Learned estimates of DFT results for materials that may not exist

* ScGa2 on Si(001), with segregated Sn: ML-r2SCAN interfacial energy 0.81 J m-2
* Ni2B on BP(001): ML-r2SCAN interfacial energy 1.44 J m-2
* TiC on β-Ga2O3(-201): ML-r2SCAN interfacial energy -2.11 J m-2
* ZrNi2Ga on ZnSe(001): ML-r2SCAN interfacial energy 0.00 J m-2
* ZrAl3 on AlN(0001): ML-r2SCAN interfacial energy 1.99 J m-2
* Pd2Ga on AlN(000-1): ML-r2SCAN interfacial energy 2.17 J m-2
* VGe2 on CdTe(001): ML-r2SCAN interfacial energy 1.12 J m-2
* MgRh on GaN(10-10): ML-r2SCAN interfacial energy 1.32 J m-2
* V2C on GaP(110): ML-r2SCAN interfacial energy 1.36 J m-2
* NiSi2 on F-terminated diamond(001): ML-r2SCAN interfacial energy -2.99 J m-2
* PdSi on In2AsP(001): ML-r2SCAN interfacial energy 0.64 J m-2
* CuGa2 on AlGaN2(000-1): ML-r2SCAN interfacial energy 1.25 J m-2
* Sc3In on Si(001), with segregated Ti: ML-r2SCAN interfacial energy -0.59 J m-2
* Ti2In5 on GaN(10-10): ML-r2SCAN interfacial energy 0.79 J m-2
* ZrAs on Ge(110): ML-r2SCAN interfacial energy 0.87 J m-2
* Ni2Ga3 on InAs(110): ML-r2SCAN interfacial energy 1.06 J m-2
* Ni on c-BN(110): ML-r2SCAN interfacial energy 3.83 J m-2
* Sc5Si3 on CdS(10-10): ML-r2SCAN interfacial energy -1.38 J m-2
* NbB on GaN(000-1): ML-r2SCAN interfacial energy 1.57 J m-2
* VPt2 on AlGaN2(0001): ML-r2SCAN interfacial energy 1.71 J m-2
* WSi2 on CdSe(0001): ML-r2SCAN interfacial energy 1.85 J m-2
* IrGa on InAlP2(001): ML-r2SCAN interfacial energy 0.60 J m-2
* NbO on InGaAs2(110): ML-r2SCAN interfacial energy -0.22 J m-2
* LaPd5 on AlSb(001): ML-r2SCAN interfacial energy -0.69 J m-2